# Surrogate-model predictions for known or invented materials (not first-principles results)

With ML-DFT (r2SCAN), we obtain for a pair of Sr_Zr and Zr_Sr antisite defects in O$_4$Sr$_2$Zr (space group Pbam, No. 55) (charge: 0) an antisite pair formation energy (nearby sites) of 1.62 eV.
Calculations on an AgBHg$_2$S$_4$(100) slab (space group I$\bar{4}$, No. 82) (from the bulk band edges) with ML-hybrid DFT (HSE06) yield an ionization potential of 6.05 eV.
With ML-DFT (r2SCAN), we obtain for K$_3$PS$_2$Te$_2$ (space group Pmn2$_1$, No. 31) a K$_0$ of 15.4 GPa.
Calculations on MnN$_3$Ni$_2$ (space group Cc, No. 9) with ML-DFT (r2SCAN) yield a shear modulus G of 50 GPa.
With ML-hybrid DFT (HSE06), we obtain for GaAl18W17N36 (space group P-6m2) a predicted E$_g$ of 0.00 eV.
Calculations on Mg2Au3In (space group Pbca) with ML-DFT (r2SCAN) yield a Drude plasma energy ħΩ_p of 6.48 eV.
Calculations on amorphous Ge36Ga5Se34Te25 with ML-r2SCAN+D3 (remark: a learned potential made the glass) yield a predicted bandgap without tail states of 1.23 eV.
Calculations on glassy 47.1Ta$_2$O$_5$·41.2HfO$_2$·11.8BaO with ML-r2SCAN+rVV10 (remark: a learned potential made the glass) yield an elastic modulus (E) of 97 GPa.
Calculations on a neutral Ti vacancy in RaTi5O11 (space group P21/c) (Ti-rich) with ML-DFT (r2SCAN) yield an energy of formation of 12.93 eV.
Calculations on glassy Ba$_{56}$Ag$_{21}$Te$_{17}$Se$_6$ with ML-r2SCAN+rVV10 (remark: a learned potential made the glass) yield a ΔE$_{form}$ of -0.86 eV atom⁻¹.
Calculations on the interface of In$_{0.4375}$Al$_{0.5625}$As$_{0.4375}$P$_{0.5625}$ with In$_{0.1875}$Al$_{0.8125}$As$_{0.5}$P$_{0.5}$, pseudomorphic on Zn$_{0.4375}$Cd$_{0.5625}$Se(110) with ML-HSE06+SOC (remark: this method failed a lab check) yield a valence band offset ΔE$_v$ (positive if lower in In$_{0.1875}$Al$_{0.8125}$As$_{0.5}$P$_{0.5}$) of 0.03 eV.
Calculations on C$_3$N$_{16}$Ta$_{12}$Ti$_6$ (space group P6$_3$/mmc, No. 194) with ML-PBEsol+SOC yield a resistivity ρ at 300 K of 48 micro-ohm cm.
With ML-r2SCAN+rVV10, we obtain for cubic GaP (110) with a rhombohedral KHoS$_2$ (10$\bar{1}$4) overlayer (remark: this method failed a lab check) a W$_{sep}$ of 0.58 J/m2.
Calculations on S$_{53}$W$_{26}$ (space group P1, No. 1) with ML-DFT (r2SCAN) (remark: without LO-TO splitting) yield a highest Γ-point phonon frequency of 457 cm^-1.
With ML-DFT (r2SCAN), we obtain for glassy 55.1TiO$_2$·26.8Y$_2$O$_3$·18.1Al$_2$O$_3$ (remark: a learned potential made the glass) a static dielectric constant ε$_0$ of 19.1.
Calculations on amorphous Nb52Te48 oxide with ML-DFT (r2SCAN) (remark: a learned potential made the glass) yield a static dielectric constant ε$_0$ of 26.1.